These calculated values have been blurred a little, so none is exact

zinc-blende SiC, C_Si substitutional defect next to O on the C sublattice
functional: approximate HSE06
+2/+1 level, VBM-referenced: 1.34 eV

β-Si3N4, C on N's site next to a vacancy of N
functional: approximate HSE06
ε(-2/-3) above the valence band maximum: 5.56 eV

m-HfO2, Ca on Hf's site next to Lu on Hf's site
functional: approximate HSE06
remark: the host may rearrange around Ca_Hf–Lu_Hf(-1)
transition level above valence band (-1/-3): 1.63 eV

diamond cubic Si [Fd-3m], Ga_Si-Mn_i complex
functional: approximate HSE06
+1/0 ionization level above the VBM: 1.35 eV

α-Al2O3, complex of Mg substituting for Al and N substituting for O
functional: approximate HSE06
transition level above valence band (+2/+1): 1.66 eV

zinc-blende GaAs, As substituting for Ga paired with a C atom occupying an As site
functional: approximate HSE06
energy of the +1/0 transition above the valence band top: 0.75 eV

bixbyite In2O3 [Ia-3], N on O's site
functional: approximate HSE06
remark: N_O(+5) may not be converged
ε(+5/+4) above the valence band maximum: 0.47 eV

2H-MoS2, H_i defect and Re at a site normally held by Mo side by side
functional: approximate HSE06
+2/0 thermodynamic level (from VBM): -0.18 eV

β-Ga2O3 [C2/m], complex of Li replacing a Ga atom and S substituting for O
functional: approximate HSE06
+2/0 charge-state transition energy above the VBM: 2.44 eV

wurtzite AlN, Mg in place of one Al atom beside substitutional C on the N sublattice
functional: approximate HSE06
remark: C_N–Mg_Al(+4) can rearrange into a lower defect; C_N–Mg_Al(+4) may not be converged
ε(+4/0) referenced to the valence band edge: 0.74 eV

wurtzite ZnO [P63mc], tin at a zinc site beside a S_O substitution
functional: approximate HSE06
+2/0 ionization level above the VBM: 1.88 eV

cubic InP [F-43m], Se_P-V_In pair
functional: approximate HSE06
remark: Se_P–v_In can rearrange into a lower defect
energy of the -1/-2 transition above the valence band top: 0.71 eV